Estimated by a model fitted to DFT

I4/mcm Mo5Ge3(110) on Pbcn Rh2O3(001) was studied in estimated r2SCAN+rVV10 (remark: this method failed a lab check: work of separation), where its ideal work of separation equals 3.96 J m⁻². Pnma PdGe(101) deposited on Fm-3m CsF(110) was studied in estimated r2SCAN+rVV10 (remark: this method failed a lab check: work of separation), where its ideal work of separation equals 0.39 J m⁻².